Estimates for ideal, clean interfaces

Task: estimate the estimated r2SCAN+rVV10 result for AlSb (100)/CsBr (110).
Answer: ideal work of separation (W_sep) 0.4 J m⁻²

Q: What does estimated r2SCAN+rVV10 give for IrGe4 (10-11)/PdAs2 (100)?
A: The ideal work of separation (W_sep) is 1.6 J m⁻².

Q: What does estimated r2SCAN+rVV10 give for Ta2Ni (110)/Li (111)?
A: The ideal work of separation (W_sep) is 2.8 J m⁻².

Task: estimate the estimated r2SCAN+rVV10 result for Ta3N5 (001)/Gd3GaO6 (110).
Answer: ideal work of separation (W_sep) 1.5 J m⁻²

Q: What does estimated r2SCAN+rVV10 give for Os (0001) on a fluorite-type CoSi2 (110) substrate (remark: this method has passed no lab check, and failed one on pairs that react)?
A: The separation work is 4.5 J m⁻².

Q: What does estimated r2SCAN+rVV10 give for MoSi2 (110)/ZrNi3 (0001)?
A: The ideal work of separation (W_sep) is 4.3 J m⁻².

Task: estimate the estimated r2SCAN+rVV10 result for Ca (111)/YSi (010).
Answer: ideal work of separation (W_sep) 1.2 J m⁻²

Task: estimate the estimated r2SCAN+rVV10 result for NiAl (111)/Y2BiO2 (101).
Answer: ideal work of separation (W_sep) 2 J m⁻²

Q: What does estimated r2SCAN+rVV10 give for TlBiTe2 (01-12)/tetragonal GeO2 (100)?
A: The ideal work of separation (W_sep) is 0.5 J m⁻².

Task: estimate the estimated r2SCAN+rVV10 result for P63/mmc Cr2AlC(0001) on Cmcm TaB(001).
Answer: ideal work of separation (W_sep) 5 J m⁻²

Task: estimate the estimated r2SCAN+rVV10 result for LiC (101)/GaBO3 (10-11).
Answer: ideal work of separation (W_sep) 0.8 J m⁻²

Task: estimate the estimated r2SCAN+rVV10 result for PtCoO2 (0001)/TaTe2 (20-1).
Answer: ideal work of separation (W_sep) 2.5 J m⁻²

Q: What does estimated r2SCAN+rVV10 give for Pm-3m RbCaF3(110) on I-42d CuGaSe2(110)?
A: The ideal work of separation (W_sep) is 0.7 J m⁻².

Q: What does estimated r2SCAN+rVV10 give for P63/mcm Mn5Ge3(10-10) on P63mc CdS(11-20) (remark: this method failed a lab check: work of separation)?
A: The ideal work of separation (W_sep) is 1 J m⁻².

Q: What does estimated r2SCAN+rVV10 give for PdCu3 (110)/Cs2PtCl6 (110) (remark: this method failed a lab check: work of separation)?
A: The ideal work of separation (W_sep) is 0.6 J m⁻².

Q: What does estimated r2SCAN+rVV10 give for TaTe4 (100)/TiRe (100)?
A: The ideal work of separation (W_sep) is 2.7 J m⁻².

Q: What does estimated r2SCAN+rVV10 give for TiN (100)/TaGe2 (0001)?
A: The ideal work of separation (W_sep) is 1.9 J m⁻².

Q: What does estimated r2SCAN+rVV10 give for B6As (01-12)/SrCN2 (01-12)?
A: The ideal work of separation (W_sep) is 1.4 J m⁻².

Task: estimate the estimated r2SCAN+rVV10 result for HoTl (110)/RbTbSe2 (10-14) (remark: this method failed a lab check: work of separation).
Answer: ideal work of separation (W_sep) 0.8 J m⁻²

Q: What does estimated r2SCAN+rVV10 give for P63/mcm Nb5N6(10-12) on P-1 HfZrO4(101) [baddeleyite (-101)] (remark: this method failed a lab check: work of separation)?
A: The ideal work of separation (W_sep) is 2.5 J m⁻².

Task: estimate the estimated r2SCAN+rVV10 result for CuRhO2 (10-14)/Ca3SnO (110).
Answer: ideal work of separation (W_sep) 3 J m⁻²

Task: estimate the estimated r2SCAN+rVV10 result for SrRuO3 (010)/LaMg3 (110).
Answer: ideal work of separation (W_sep) 3.5 J m⁻²

Task: estimate the estimated r2SCAN+rVV10 result for Ir (100)/ScPd3 (100).
Answer: ideal work of separation (W_sep) 5.7 J m⁻²

Q: What does estimated r2SCAN+rVV10 give for AlF3 (01-12)/GeSe (001)?
A: The ideal work of separation (W_sep) is 0.2 J m⁻².

Task: estimate the estimated r2SCAN+rVV10 result for CuAu (110)/Ni3Se2 (10-11).
Answer: ideal work of separation (W_sep) 1.6 J m⁻²

Q: What does estimated r2SCAN+rVV10 give for ThOSe (001)/MoSe2 (0001)?
A: The ideal work of separation (W_sep) is 0.3 J m⁻².

Task: estimate the estimated r2SCAN+rVV10 result for hexagonal GaN (0001)A/ZnO (0001)B.
Answer: ideal work of separation (W_sep) 4.2 J m⁻²

Task: estimate the estimated r2SCAN+rVV10 result for CaCrO4 (100)/CaAgAs (0001).
Answer: ideal work of separation (W_sep) 1 J m⁻²

Task: estimate the estimated r2SCAN+rVV10 result for LaZn (110)/Ca4P2O (001) (remark: this method failed a lab check: work of separation).
Answer: ideal work of separation (W_sep) 1 J m⁻²

Task: estimate the estimated r2SCAN+rVV10 result for P4/mmm TaRu(110) on Fm-3m NdTe(100).
Answer: ideal work of separation (W_sep) 2.3 J m⁻²

Task: estimate the estimated r2SCAN+rVV10 result for SrCO3 (100)/Na3P (0001).
Answer: ideal work of separation (W_sep) 0.8 J m⁻²

Q: What does estimated r2SCAN+rVV10 give for Co2FeAl (100)/Al (110)?
A: The ideal work of separation (W_sep) is 4.7 J m⁻².